Rough figures, taken from calculations and perturbed at random.

The short answer is that the approximate r2SCAN (VASP, relaxed, k points: 3) change in electron barrier height (ΔΦB,n) for substitutional Ga at Ge site 15, coordinated by 6 Ti, 1 Ge and 1 Si, on the film side of the a-Ti₀.₅₀(Si,Ge)0.50/Si₀.₅Ge₀.₅ interface (wide sample 3) is about 0.0 eV.
In this work, the work of separation per unit area for a film of hexagonal Tm(0001) on tetragonal MoSi₂(110) at the approximate r2SCAN+rVV10 level is about 3.87 J m⁻².
Within the approximate r2SCAN+rVV10 approximation, the work of separation per unit area for a film of cubic AcH₂(110) on rhombohedral Ni₃Se₂(011̄2) takes the value about 2.43 J m⁻².
Based on approximate hybrid DFT (HSE06), the Ev(Al₀.₂₅Ga₀.₇₅As) - Ev(GaAs) for the interface between Al₀.₂₅Ga₀.₇₅As and the GaAs(001) substrate is estimated at -0.2 eV.
The approximate hybrid DFT (HSE06) functional places the binding energy of the complex (energy released on pairing) for neutral defects for Nb replacing Zr complexed with Sc replacing Zr in monoclinic ZrO₂ at 3.73 eV.
Our approximate hybrid DFT (HSE06) estimate of the binding energy of the complex (energy released on pairing) for neutral defects for Na replacing Zn complexed with a missing Zn atom in ZnO (remark: the host may rearrange around Na_Zn–v_Zn(0); a level of Na_Zn may be missing) is about 1.72 eV.
